Machine-learning estimates, not calculations

ML-predicted r2SCAN+rVV10 run on Sn(100) (I4₁/amd)/Ni₂B(211) (I4/mcm) stack finished: interfacial work of separation = 2.48 J m⁻²
ML-predicted r2SCAN+rVV10 run on Ti₂GaN(0001) (P6₃/mmc)/Fe₃C(010) (Pnma) stack finished: interfacial work of separation = 4.9 J m⁻²
ML-predicted r2SCAN+rVV10 run on P63/mmc NiSb(10-10) on I-42d CaGeN2(110) (remark: this method failed a lab check: work of separation) finished: interfacial work of separation = 0.97 J m⁻²
ML-predicted r2SCAN+rVV10 run on SrMg₂As₂(0001) (P-3m1)/KLaO₂(10-14) (R-3m) stack finished: interfacial work of separation = 0.91 J m⁻²
ML-predicted r2SCAN+rVV10 run on In(101) (I4/mmm)/CuI(111)A (F-43m) stack (remark: this method failed a lab check: work of separation) finished: interfacial work of separation = 0.47 J m⁻²
ML-predicted r2SCAN+rVV10 run on Pnma NiGe(101) on P42/mmc PtS(112) (remark: this method failed a lab check: work of separation) finished: interfacial work of separation = 2.23 J m⁻²
ML-predicted r2SCAN+rVV10 run on WTe₂(001) (Pmn2₁)/TiPtGe(110) (F-43m) stack (remark: this method failed a lab check: work of separation) finished: interfacial work of separation = 0.92 J m⁻²
ML-predicted r2SCAN+rVV10 run on Sb₂Te(0001) (P-3m1)/HfSi₂(010) (Cmcm) stack finished: interfacial work of separation = 1.42 J m⁻²
ML-predicted r2SCAN+rVV10 run on TiSi₂(001) (Fddd)/BaTe₃(101) (P-42₁m) stack (remark: this method failed a lab check: work of separation) finished: interfacial work of separation = 1.3 J m⁻²
ML-predicted r2SCAN+rVV10 run on NbSi₂(10-11) (P6₂22)/BeSiN₂(010) (Pna2₁) stack (remark: this method failed a lab check: work of separation) finished: interfacial work of separation = 2.17 J m⁻²
ML-predicted r2SCAN+rVV10 run on NbAs₂(001) (C2/m)/Ir(111) (Fm-3m) stack finished: interfacial work of separation = 4.29 J m⁻²
ML-predicted r2SCAN+rVV10 run on RuAl(110) (Pm-3m)/WC(10-10) (P-6m2) stack finished: interfacial work of separation = 5.1 J m⁻²
ML-predicted r2SCAN+rVV10 run on PdGe(101) (Pnma)/BaH₂(001) (Pnma) stack (remark: this method failed a lab check: work of separation) finished: interfacial work of separation = 1.08 J m⁻²
ML-predicted r2SCAN+rVV10 run on BaZrO₃(100) (Pm-3m)/GeO₂(110) (P4₂/mnm) stack finished: interfacial work of separation = 1.05 J m⁻²
ML-predicted r2SCAN+rVV10 run on CoSi(100) (P2₁3)/BaMg₂As₂(10-11) (P-3m1) stack (remark: this method failed a lab check: work of separation) finished: interfacial work of separation = 1.58 J m⁻²
ML-predicted r2SCAN+rVV10 run on TaN(10-10) (P-6m2)/ZnGa₂Te₄(100) (I-4) stack (remark: this method failed a lab check: work of separation) finished: interfacial work of separation = 0.35 J m⁻²